Approximate values from a learned model for real and hypothetical materials:

| crystal | space group | system | method | remark | result |
|---|---|---|---|---|---|
| Ag3MnSe4 | I-42m | (102) surface | ML-rev-vdW-DF2 | - | work function 5.8 eV |
| NaLiMo4Cl10O8 | P-3 | - | ML-G0W0 with spin-orbit coupling | - | predicted band gap 4.1 eV |
| LaSc3Zn10Co10 | Fmm2 | - | ML-DFT-r2SCAN | - | predicted band gap 0.0 eV |
| YAgSn | P63mc | - | ML-DFT-PBEsol | - | resistivity at 300 K 29 μΩ cm |
| triclinic Ca2CuPdS4 | P-1 | neutral Vac(S) defect, S-rich | ML-r²SCANh | - | formation energy 1.3 eV |
| LaSm2SiAgS7 | Pm | - | ML-DFT-HSE06 | - | electronic permittivity 6.3 |
| monoclinic ScZr3N5 | P2_1/m | (10-3) surface | ML-DFT-r2SCAN | - | surface energy 1.4 J/m2 |
| cubic Ta3Tl2N | P4_132 | - | ML-DFT-r2SCAN | - | plasma frequency 2.1 eV |
| Sc(0001)/Zr-terminated SrZrO3(101) stack | - | - | ML-r²SCAN+rVV10 | this method failed a lab check | work of separation 2.0 J/m² |
| orthorhombic HfSnSe4 | Pmc2_1 | - | ML-r²SCAN+rVV10 | - | formation energy -0.9 eV/atom |
| hexagonal BP | P6_3mc | Cu(i) defect, in the growth that favours it most | ML-r²SCAN with HSE06 band edges | further charges may be stable | formation energy with Fermi level in mid gap 4.2 eV |
| AlAs0.625P0.375–In0.1875Al0.375Ga0.4375P heterointerface on GaAs(001) | - | - | ML-HSE06 with spin–orbit coupling | this method failed a lab check | electron barrier from the first layer into the second 0.1 eV |